Estimates for ideal, clean interfaces

Formula & Functional & Remark & Result \\
\hline
fcc Au(111) deposited on cubic YIr$_{2}$(111) & ML-estimated r2SCAN+rVV10 & - & work of separation per unit area 3.35 J m⁻² \\
V(110) deposited on Sr-terminated SrHfO$_{3}$(101) (orthorhombic perovskite structure) & ML-estimated r2SCAN+rVV10 & this method failed a lab check: a work of adhesion's change between two substrates & interface separation energy 1.73 J m⁻² \\
fluorite-type PtIn$_{2}$(111) deposited on cubic Ge(110) & ML-estimated r2SCAN+rVV10 & this method failed a lab check: work of separation & work of separation per unit area 1.47 J m⁻² \\
tetragonal MgF$_{2}$(110) deposited on half-Heusler TmNiSb(100) & ML-estimated r2SCAN+rVV10 & - & work of separation per unit area 0.9 J m⁻² \\
cubic ZnS(100) deposited on cubic Cs$_{2}$TeCl$_{6}$(100) & ML-estimated r2SCAN+rVV10 & - & work of separation per unit area 0.26 J m⁻² \\
Pm-3m SrTiO3(110) on P4mm BaTiO3(100) & ML-estimated r2SCAN+rVV10 & - & work of separation per unit area 1.52 J m⁻² \\
trigonal Te(10$\bar{1}$0) deposited on anti-Ruddlesden-Popper Ca$_{4}$P$_{2}$O(001) & ML-estimated r2SCAN+rVV10 & - & work of separation per unit area 0.87 J m⁻² \\
hexagonal LaSeF(10$\bar{1}$0) deposited on cubic LaN(100) & ML-estimated r2SCAN+rVV10 & - & work of separation per unit area 0.52 J m⁻² \\
orthorhombic Ag$_{3}$Sn(100) deposited on α-Ti$_{3}$SiC$_{2}$(0001) & ML-estimated r2SCAN+rVV10 & - & work of separation per unit area 3.62 J m⁻² \\
CuAu(101) deposited on NbC(001) (rock salt structure) & ML-estimated r2SCAN+rVV10 & this method has passed no lab check, and failed one on pairs that react & interface separation energy 1.95 J m⁻² \\
cubic Ir$_{3}$Ge$_{7}$(110) deposited on cubic BaZrO$_{3}$(110) & ML-estimated r2SCAN+rVV10 & this method failed a lab check: work of separation & work of separation per unit area 1.36 J m⁻² \\
δ-NbN(100) deposited on tetragonal Ni$_{3}$P(110) & ML-estimated r2SCAN+rVV10 & - & work of separation per unit area 2.43 J m⁻² \\
cubic Ir(100) deposited on rhombohedral BiFeO$_{3}$(11$\bar{2}$0) & ML-estimated r2SCAN+rVV10 & this method failed a lab check: work of separation & work of separation per unit area 2.42 J m⁻² \\
stannite Cu$_{2}$CdGeTe$_{4}$(110) deposited on cubic BeS(110) & ML-estimated r2SCAN+rVV10 & - & work of separation per unit area 0.4 J m⁻² \\
cubic PtSn$_{2}$(111) deposited on α-Pt$_{2}$Si(101) & ML-estimated r2SCAN+rVV10 & - & work of separation per unit area 1.8 J m⁻² \\
orthorhombic Zr$_{2}$Se(010) deposited on zircon-type CaCrO$_{4}$(100) & ML-estimated r2SCAN+rVV10 & this method failed a lab check: work of separation & work of separation per unit area 2.89 J m⁻² \\
orthorhombic Si$_{2}$CN$_{4}$(100) deposited on cubic CsHgF$_{3}$(100) & ML-estimated r2SCAN+rVV10 & - & work of separation per unit area 1.88 J m⁻² \\
fcc Pd(100) deposited on B2 ErMg(111) & ML-estimated r2SCAN+rVV10 & - & work of separation per unit area 4.41 J m⁻² \\
D03 LaMg$_{3}$(100) deposited on tetragonal Hf$_{2}$Ge(101) & ML-estimated r2SCAN+rVV10 & - & work of separation per unit area 2.2 J m⁻² \\
fcc Cu(110) deposited on zircon-type TbVO$_{4}$(100) & ML-estimated r2SCAN+rVV10 & this method failed a lab check: work of separation & work of separation per unit area 1.1 J m⁻² \\
monoclinic Ba$_{3}$As$_{14}$(010) deposited on monoclinic HfO$_{2}$(10$\bar{1}$) & ML-estimated r2SCAN+rVV10 & - & work of separation per unit area 0.82 J m⁻² \\
P63/mmc Ti3AlC2(0001) on Pnma BaCl2(001) & ML-estimated r2SCAN+rVV10 & this method failed a lab check: work of separation & work of separation per unit area 0.94 J m⁻² \\
hexagonal Pd$_{2}$Si(10$\bar{1}$0) deposited on hexagonal TiSe(10$\bar{1}$0) & ML-estimated r2SCAN+rVV10 & - & work of separation per unit area 1.92 J m⁻² \\
Mo(110) deposited on Al-terminated AlB$_{2}$(0001) (aluminium diboride structure) & ML-estimated r2SCAN+rVV10 & this method has passed no lab check, and failed one on pairs that react & interface separation energy 4.68 J m⁻² \\